Surrogate-model predictions

Q: What does ML-r2SCAN+rVV10 give for a Pt (100) (Fm3̄m)/TaAs (103) (I4₁md) junction?
A: The work of separation is 3.63 J/m².